Rough figures, taken from calculations and perturbed at random

compound & space group & system & theory & remark & result \\
\hline
ZnTe & F-43m & Sn on Zn moving with a neighbouring V_Zn [0], zinc-blende & approximate HSE06 & - & migration energy (in all three dimensions) 1.75 eV \\
HfO2 & Pca21 & vacancy-mediated Ti_Hf (V_Hf partner), q = -4, polar orthorhombic & approximate HSE06 & - & energy barrier for diffusion (excluding formation) (along [0 0 1]) 2.63 eV \\
BN & F-43m & interstitial Ag atoms, q = +1, zinc-blende & approximate HSE06 & - & migration barrier (in all three dimensions) 1.64 eV \\
TiO2 & P42/mnm & Cu atom at an interstitial site, q = +1, rutile & approximate HSE06 & - & energy barrier for diffusion (excluding formation) (along [0 0 1]) 0.25 eV \\
Ge & Fd-3m & W migration by the interstitial mechanism, diamond-cubic, charge 0 & approximate r2SCAN & At the highest saddle the closed shell isn't the lowest electronic state; If the spin changes on the way, to 2 unpaired electrons, the barrier in r2SCAN in the smaller cell could be as low as 0.76 eV; If the spin changes on the way, to 4 unpaired electrons, the barrier in r2SCAN in the smaller cell could be as low as 0.84 eV & migration enthalpy (in all three dimensions) 1.54 eV \\
Si3N4 & P63/m & migration of interstitial S, β-phase, charge 0 & approximate r2SCAN & - & rate-limiting migration barrier (along [0 0 1]) 0.48 eV \\
LaAlO3 & R-3c & silicon migration by the interstitial mechanism, rhombohedral, charge 0 & approximate r2SCAN & r2SCAN's barrier changed by -0.34 eV from the smaller supercell to the larger, so it may not be converged in the cell's size & migration enthalpy (in all three dimensions) 1.43 eV \\
YOF & R-3m & interstitial In diffusion, rhombohedral, charge +3 & approximate r2SCAN & r2SCAN's barrier changed by +0.36 eV from the smaller supercell to the larger, so it may not be converged in the cell's size; In r2SCAN the search met a form with two or more host atoms on other elements' sites, 3.2 eV under the path's top; The lowest form's or the saddle's largest moves, in the smaller cell and then in HSE06, add up to over 0.8 Å, so HSE06's value is less sure & kinetic barrier to long-range diffusion (within the (0 0 1) plane) 3.71 eV \\